Estimated by a model fitted to DFT

{"formula": "bulk 2H-WSe2", "case": "nearest-neighbour configuration of a single Re atom replacing W and the Fe_i defect", "xc": "estimated HSE06", "remark": "shallow levels aren't counted", "+3/+2 transition level relative to the CBM (downward) [eV]": 1.43}
{"formula": "wurtzite GaN", "case": "Na-on-Ga substitution directly beside one Li atom in place of a host Ga atom", "xc": "surrogate HSE06", "remark": "shallow levels aren't counted", "-1/-2 level, VBM-referenced [eV]": 1.58}